Surrogate-model predictions

- amorphous 63HfO2-22TiO2-15MgO (mol%): ML-r2SCAN+rVV10 (remark: a learned potential made the glass) mass per unit volume 7.67 g cm⁻³
- amorphous Sn31S69: ML-r2SCAN+rVV10 (remark: a learned potential made the glass) mass per unit volume 3.72 g cm⁻³